Approximate values from a learned model for possibly hypothetical materials (not simulated directly)

formula & symmetry & theory & result \\
\hline
1L PbI₂ in contact with VS₂ & - & ML-r2SCAN+rVV10 & work of adhesion W_adh for rigid separation 0.21 J/m² \\
Ba₂CuNiO₄ & #15 & ML-r2SCAN+U & mh* 4.1 mₑ \\
MgBiCo₂ & #225 & ML-r2SCAN meta-GGA & estimated bandgap 0.00 eV \\
Sc₂NiSnSe₆ & #12 & ML-r2SCAN+rVV10 & ΔEf -1.11 eV per atom \\